| formula | symmetry | system | method | remark | result |
|---|---|---|---|---|---|
| KI(110) deposited on CuInSe2(103), coincidence cell 2 | - | - | ML-r2SCAN+rVV10 with HSE06 band edges | - | valence offset (film less substrate) -1.7 eV |
| ScHf3N4 | Pm-3m | neutral N vacancy, N-rich | ML-r2SCAN meta-GGA | - | defect formation energy 3.8 eV |
| Ag2Pb3O3 | Cm | - | ML-r2SCAN+rVV10 | - | predicted band gap 0.0 eV |
| Nb2Ti2Ba3AgO12 | P-4m2, No. 115 | - | ML-r2SCAN meta-GGA | - | energy of formation -3.0 eV per atom |
| InMg2PSe2 | P3m1, No. 156 | - | ML-r2SCAN+rVV10 | - | mean electron mass 0.19 electron masses |
| Bi3LiO8 | Cmmm, No. 65 | - | ML-r2SCAN+rVV10 | - | plasma frequency 1.2 eV |
| CoNb4Se8 | P63/mmc | (10-10) surface | ML-DFT-LDA | - | surface energy 1.1 J/m² |
| TlGa3Li6 | P2_1/m, No. 11 | - | ML-r2SCAN, from the Fermi surface | - | mean plasma frequency 4.3 eV |
| YInTe3 | Cmc21 | - | ML-r2SCANh | without LO-TO splitting | top optical phonon 195 cm⁻¹ |
| a-Zn0.46In0.42Si0.12O1.33 | - | - | ML-r2SCAN meta-GGA | a learned potential made the glass | static dielectric constant 13 |
| Ga2ZnCu3Co8Ge5 | Amm2, No. 38 | - | ML-r2SCAN meta-GGA | - | bulk modulus 158 GPa |
| Ga2GeS3(100) surface | P-1, No. 2 | from the bulk band edges | ML-r2SCAN+rVV10 | - | ionization potential 5.4 eV |